{"compound": "amorphous Ge65Hf19Al9Bi7 oxide", "method": "ML-r2SCAN+rVV10", "remark": "a learned potential made the glass", "mean bond length ⟨d⟩ [Å]": 1.89}
{"compound": "R-3m AgScO2(11-20) on Imma Zn2SnO4(001) [spinel (100)]", "method": "ML-r2SCAN+rVV10 with HSE06 band edges", "CBO (film − the substrate) [eV]": 1.3}